ML-r2SCAN with HSE06 band edges gives the point defect Sr(Ag) in AgBS2 (space group I-42d) (remark: further charges may be stable) a transition level ε(+1/0) measured from the VBM of 2.93 eV.

ML-r2SCAN with HSE06 band edges predicts that the point defect Sn(In) in Al7In21HgP30 (space group P-1) (remark: further charges may be stable) has a transition level ε(+1/0) measured from the VBM of 1.51 eV.

ML-r2SCAN with HSE06 band edges predicts that Se on P's site in PdP2 (space group C2/c) (remark: further charges may be stable) has a transition level ε(+1/0) measured from the VBM of 1.00 eV.

ML-r2SCAN with HSE06 band edges predicts that Sb on B's site in BeB3Sb2NO11 (space group R32) (remark: further charges may be stable) has a transition level ε(+1/0) measured from the VBM of 1.68 eV.

ML-HSE predicts that the point defect Ti(Al) in aluminum nitride (space group P6_3mc) (remark: further charges may be stable) has a transition level ε(+1/0) measured from the VBM of 3.69 eV.

ML-r2SCAN with HSE06 band edges gives the point defect Ir(Ca) in diopside-type CaMgGe2O6 (remark: further charges may be stable) a transition level ε(+1/0) measured from the VBM of 2.98 eV.

ML-HSE predicts that the point defect C(i) in ZnNiF4 (space group Pmmn) (remark: further charges may be stable) has a transition level ε(+1/0) measured from the VBM of 3.07 eV.

ML-HSE gives As on Se's site in LiTlZnSe2 (space group C2/m) (remark: further charges may be stable) a transition level ε(+1/0) measured from the VBM of 0.22 eV.

ML-DD-RSH-CAM predicts that N vacancy in BaMn2N2 (space group C2/c) (remark: further charges may be stable) has a transition level ε(+1/0) measured from the VBM of 1.13 eV.

ML-r2SCAN with HSE06 band edges gives the point defect Ni(Ag) in Ag2VO2(AsO4) (space group P-1) (remark: further charges may be stable) a transition level ε(+1/0) measured from the VBM of 1.93 eV.

ML-r2SCAN with HSE06 band edges predicts that the point defect Cl(O) in potassium carbonate (space group C2/c) (remark: further charges may be stable) has a transition level ε(+1/0) measured from the VBM of 2.82 eV.

ML-HSE gives the point defect V(Si) in Ag2CdSiSe4 (space group I-4) (remark: further charges may be stable) a transition level ε(+1/0) measured from the VBM of 0.67 eV.

ML-HSE predicts that the point defect Cl(O) in barium orthotitanate (space group Pnma) (remark: further charges may be stable) has a transition level ε(+1/0) measured from the VBM of 4.26 eV.

ML-r2SCAN with HSE06 band edges gives the point defect Ca(Sr) in SrBiO2Br (space group Cmcm) (remark: further charges may be stable) a transition level ε(+1/0) measured from the VBM of 0.44 eV.

ML-HSE predicts that the point defect La(As) in TaO(AsO4) (space group Cc) (remark: further charges may be stable) has a transition level ε(+1/0) measured from the VBM of 1.59 eV.

ML-r2SCAN with HSE06 band edges gives F vacancy in Ba2HF3 (space group Pn-3m) (remark: further charges may be stable) a transition level ε(+1/0) measured from the VBM of 3.72 eV.